A fitted model's guesses

We ran ML-r2SCAN on Zn3MoZr (Cm) and found that its ΔH_f is -0.17 eV atom⁻¹. When Be16SnSi15As32 (P-4) is calculated with ML-r²SCANh, the ΔH_f is -0.30 eV atom⁻¹. When Bi4TaSb2As2Se15 (Cm) is calculated with ML-r²SCAN+rVV10, the ΔH_f is -0.32 eV atom⁻¹. We ran ML-r²SCAN+rVV10 on ordered CdTe0.2Se0.8 (P6_322) and found that its ΔH_f is -0.62 eV atom⁻¹.